# Learned estimates of DFT results for known or invented materials (not first-principles results)

* Ga2PoH6C4O9 in C2/c: ML-DFT-r2SCAN ion-clamped dielectric constant 2.9
* In6O3N4 in P63/mmc: ML-DFT-r2SCAN ion-clamped dielectric constant 7.2
* Zn2Sn3O8 in C2/m: ML-DFT-r2SCAN ion-clamped dielectric constant 3.9
* SrAc2Ti2O8 in R-3m: ML-DFT-r2SCAN ion-clamped dielectric constant 4.2